Estimates, from a fitted model

CeNiSn<sub>2</sub> is described by an ML-estimated highest phonon frequency of 201 cm⁻¹.
As a reference point, CoO<sub>10</sub>Sb<sub>2</sub>Y<sub>4</sub> has an ML-estimated total thermal conductivity of 0.94 W m⁻¹ K⁻¹.
At ambient conditions the ML-estimated elastic constant C11 of BrEu is 64 GPa.
The accepted ML-estimated dielectric constant of FS<sub>2</sub>Ta is 100.
The room-temperature ML-estimated band gap of InS<sub>3</sub>Tm (Pnma, no. 62) is 1.92 eV.
The ML-estimated volume per atom of GaMg<sub>2</sub>NSi at room temperature is 14.95 Å³.
Key facts about Ga<sub>7</sub>O<sub>15</sub>Sm<sub>3</sub>
• ML-estimated energy of formation: -2.7 eV/atom
The room-temperature ML-estimated mean atomic volume of EuKO<sub>6</sub>SeTe is 16.0 Å³.